Estimates for ideal, clean interfaces

{"compound": "KHoS₂(0001) on top of CaF₂(110)", "method": "estimated r²SCAN+rVV10", "interfacial work of separation [J/m^2]": 0.29}
{"compound": "rutile-type RuO₂(101)–Zn(0001) interface", "method": "estimated r²SCAN+rVV10", "remark": "this method has passed no lab check, and failed one on pairs that react", "interfacial work of separation [J/m^2]": 1.59}
{"compound": "Sn(110) on top of ZrGeTe₄(010)", "method": "estimated r²SCAN+rVV10", "remark": "this method failed a lab check: work of separation", "interfacial work of separation [J/m^2]": 0.32}
{"compound": "Pm-3m FeNi3(110) on R-3c GaF3(01-12)", "method": "estimated r²SCAN+rVV10", "remark": "this method failed a lab check: work of separation", "interfacial work of separation [J/m^2]": 1.01}
{"compound": "Ba₂ZrS₄(001) on top of Zr₃GeO₈(001)", "method": "estimated r²SCAN+rVV10", "interfacial work of separation [J/m^2]": 0.89}
{"compound": "Sb₂Te(0001) on top of CaCd₂As₂(0001)", "method": "estimated r²SCAN+rVV10", "remark": "this method failed a lab check: work of separation", "interfacial work of separation [J/m^2]": 0.6}
{"compound": "FePt(001) on top of TaP(001)", "method": "estimated r²SCAN+rVV10", "interfacial work of separation [J/m^2]": 4.7}
{"compound": "LaGa₂(0001) on top of CaAl₄O₇(110)", "method": "estimated r²SCAN+rVV10", "remark": "this method failed a lab check: work of separation", "interfacial work of separation [J/m^2]": 1.91}
{"compound": "Gd₂BiO₂(001) on top of FeS₂(100)", "method": "estimated r²SCAN+rVV10", "remark": "this method failed a lab check: work of separation", "interfacial work of separation [J/m^2]": 2.7}
{"compound": "P-62m NaO(10-10) on Fm-3m PbS(110)", "method": "estimated r²SCAN+rVV10", "interfacial work of separation [J/m^2]": 1.28}
{"compound": "Ni₂B(110) on top of Mo₃Si(111)", "method": "estimated r²SCAN+rVV10", "interfacial work of separation [J/m^2]": 5.65}
{"compound": "Hf(0001) on top of Cu₂GeTe₃(121)", "method": "estimated r²SCAN+rVV10", "interfacial work of separation [J/m^2]": 2.63}